Surrogate-model predictions

According to surrogate r2SCAN+rVV10, cubic HfRu(110)/WC-type ZrTe(10-10) has a work of separation of 1.83 J/m². At the surrogate r2SCAN+rVV10 level, Ni(001) on N-ended TaN(10−12) (tungsten carbide structure) (remark: this method has passed no lab check, and failed one on pairs that react) shows a work of separation of 3.1 J/m². At the surrogate r2SCAN+rVV10 level, trigonal PtS2(0001)/orthorhombic perovskite GdGaO3(110) shows a work of separation of 0.58 J/m². According to surrogate r2SCAN+rVV10, B2 TmTl(111)/cubic LaRh2(111) has a work of separation of 2.97 J/m². According to surrogate r2SCAN+rVV10, face-centered cubic Pt(110)/cubic HgF2(111) (remark: this method failed a lab check: work of separation) has a work of separation of 1.41 J/m². At the surrogate r2SCAN+rVV10 level, P63/mmc Hf(0001) on Pm-3m TiRu(100) shows a work of separation of 5.36 J/m². According to surrogate r2SCAN+rVV10, tetragonal SrWO4(112)/orthorhombic Li2PdO2(001) has a work of separation of 0.73 J/m². According to surrogate r2SCAN+rVV10, face-centered cubic Pb(111)/tetragonal FeGa3(101) (remark: this method failed a lab check: work of separation) has a work of separation of 1.59 J/m².